1L zirconium diselenide/yttrium(10-10) interface by ML-r2SCAN+rVV10 → work of adhesion W_adh for rigid separation 2.38 J/m^2
1L MoSi2N4/hafnium nitride (100) interface by ML-r2SCAN+rVV10 → work of adhesion W_adh for rigid separation 0.83 J/m^2